Approximate values from a learned model for real and hypothetical materials (not first-principles results):

Cu3 Rb3 S4 Se2 in P4̄m2, No. 115; ML-r²SCAN; shear modulus μ 13.9 GPa